None of the values below was calculated or measured; each is a machine-learned estimate of what the named method would yield. Some random noise has been added.

We report the ML-predicted HSE06 pair binding energy for a single vanadium adatom and a single Ta adatom in adjacent positions in the monolayer WSe2 lattice (remark: all defects neutral) as 2.57 eV.
Evaluating the pair stabilization energy (energy saved by combining two neutral defects into a neutral complex) for Hf occupying one La site and the N-on-O substitution on neighbouring sites in rhombohedral LaAlO3 with ML-predicted HSE06 gives 3.83 eV.
For a system consisting of the nearest-neighbour pair of substitutional Ag on the Si site and a single La atom replacing Si in HfSiO4 (I41/amd), the ML-predicted HSE06 pair stabilization energy (energy saved by combining two neutral defects into a neutral complex) is 0.6 eV.
The table lists the ML-predicted HSE06 defect-pair binding energy for a single Mo interstitial next to P on the Si sublattice in SiC (P63mc) (remark: all defects neutral) as 0.99 eV.
System: the vanadium interstitial paired with substitutional Re on the Al site at nearest-neighbour distance in θ-Al2O3; functional: ML-predicted HSE06; pair binding strength (energy by which the neutral pair lies below its separate neutral constituents): 2.55 eV.
Next is the 1NN complex of Zn on the Ge sublattice with Br substituting for O in GeO2 (P42/mnm), where ML-predicted HSE06 puts the binding energy (cost of moving the two defects far apart, all species neutral) at 4.2 eV.
According to ML-predicted HSE06, the association energy (energy released on pairing, with all species neutral) for the first-neighbour pair formed by Te at a site normally held by P and Cl occupying one P site in InP equals 0.0 eV.
For one Cr atom in place of a host Zn atom and the H_i defect side by side in ZnO, the defect-pair binding energy (all species neutral, positive for attraction) expected from ML-predicted HSE06 is 1.0 eV.
Question: For the Au interstitial directly beside the Sr_Ge substitutional defect in rutile GeO2, what is the pair dissociation energy (energy needed to split the neutral pair into isolated neutral defects) in ML-predicted HSE06? Answer: 3.2 eV.
In the ML-predicted HSE06 description of the first-neighbour pair formed by the Pd_Be substitutional defect and a single Au interstitial in BeO (P63mc), the binding energy (cost of moving the two defects far apart, all species neutral) is about 6.0 eV.
For Cl on the N sublattice and Au at a site normally held by B side by side in cubic BN (remark: all defects neutral), we find the ML-predicted HSE06 pairwise binding energy to be 3.3 eV.
This section concerns an extra H atom between lattice sites in the first coordination shell of one Sr atom in place of a host W atom in WS2 (P63/mmc) (remark: all defects neutral), whose binding energy in ML-predicted HSE06 is about 1.4 eV.
